Estimates, from a fitted model

Columns: ML-estimated highest optical phonon frequency [cm-1]; ML-estimated melting point [kelvin]; ML-estimated elastic modulus [GPa]; ML-estimated modulus of rigidity [GPa]
Co0.3234Zn0.0066VSe2 308 1292 91 36
Y2OF4 579 1776 146 56
Sn2CI8 493 404 13.1 5.1
KAs5Ca2O15 951 1261 83 33
Na2B2 953 1151 49.1 21
Cs2MnZnF6 459 1080 72 29
ZnC12 1594 1939 262 110
CsN3SeSiY2 976 1838 103 40
PO2 1339 613 43.7 18
Au3InB 525 944 77 28
BiGa3(TmO3)4 733 1797 176 67
Sn0.99Zr0.01GeO4 853 1713 287 110
Ni2ClF3 511 1341 81 32
Ca2Sb1.6P0.4O7 950 1800 191 75
Mg0.07Zn0.93O 580 1999 116 44
La2CaSnO6 653 2342 164 65
Sr3CaMnAl2S8 459 1520 66 27
Rb2AgBiCl6 276 760 23.1 9
FeTiNbS6 400 1286 77 32
Ba2ErScO5 699 2167 141 54
AsF3 686 299 16.8 7.0
Sr(HO)2 3942 1016 48.4 20
Ca2MgTeO6 767 2196 202 80
Ca2Zn15Ge2 249 999 108 41